RbAsPbSeS3 in Pc, no. 7 was studied in ML-r2SCAN, where its r2SCAN-calculated gap in the absence of spin-orbit effects equals 1.9 eV.
Within ML-r2SCAN, Li2HgBr4 in P-42m, no. 111 is found to have a r2SCAN-calculated gap in the absence of spin-orbit effects of 2.6 eV.